Machine-learning estimates for real and hypothetical materials.

ML-r2SCANh, of the electrons alone, at long wavelengths run on AgCd3Ti3NbO12 [R3] finished: birefringence = 0.066
ML-r2SCAN and HSE06 run on Ga2ZnCaBa2F14 [#2] finished: birefringence = 0.014
ML-HSE06 run on SmSeO3Cl [#62] finished: birefringence = 0.095
ML-HSE06, of the electrons alone, at long wavelengths run on Ga2Ge2O7 [C2/c] finished: birefringence = 0.028
ML-HSEsol, of the electrons alone, at long wavelengths run on Zn3Y2PIBr10 [#6] finished: birefringence = 0.138
ML-r2SCAN, of the electrons alone, at long wavelengths run on Hg3BaTe4 [#121] finished: birefringence = 0.161
ML-HSE06 run on LiLu2O6H6Cl [#193] finished: birefringence = 0.025
ML-HSE06 run on copper germanium sulfide [#36] finished: birefringence = 0.135
ML-r²SCAN run on Au2ZnSr4O8 [#189] finished: birefringence = 0.279
ML-HSE06 run on Ca2BN2H [#62] finished: birefringence = 0.141
ML-PBE0, of the electrons alone, at long wavelengths run on WHfMgO6 [#149] finished: birefringence = 0.144
ML-r2SCAN, of the electrons alone, at long wavelengths run on Al2Ni3Ge3O12 [#230] finished: birefringence = 0.000